Estimated by a model fitted to DFT

Q: What does ML-predicted HSE06 give for a nearest-neighbor pair of Sr at a B site and F in place of one As atom in c-BAs?
A: The binding energy, neutral complex from neutral partners is 3.11 eV.